These calculated values have been blurred a little, so none is exact.

The segregation energy per defect obtained with approximate r²SCAN (VASP, on a learned potential's structure, cutoff ev: 450, mesh ang: 32, semicore: True) for a Σ3(111) grain boundary in Mo with O in hole 1, in a 2-fold cell is about -2.82 eV.
The approximate r²SCAN (Ansatz, on a learned potential's structure, grain ang: 14, mesh ang: 32) functional places the segregation energy per defect for the Ru (10-11) grain boundary with O at interstitial site 2 at -1.44 eV.
Approximate r²SCAN (Ansatz, on a learned potential's structure, mesh ang: 32) | a (10-12) grain boundary in Ru with O in hole 3 | segregation energy per defect | -0.80 eV
Note that the approximate r²SCAN (VASP, on a learned potential's structure, cutoff ev: 450, mesh ang: 32, semicore: True) segregation energy per defect for the Ru (20-21) grain boundary with O at interstitial site 2 is -1.24 eV.
Within approximate r2SCAN, the segregation energy per defect for the Ru (11-23) GB with S at both interstitial site 2 and the small-volume substitutional site comes to -1.7 eV.
Method: approximate r2SCAN; property: segregation energy per defect; structure: a (10-11) grain boundary in Ru with S in hole 1 and S for its tight atom; value: about -1.3 eV.
The value we adopt for the approximate r2SCAN segregation energy per defect of the Σ7(123) tungsten bicrystal interface with fluorine incorporated interstitially at site 1 is -4.2 eV.
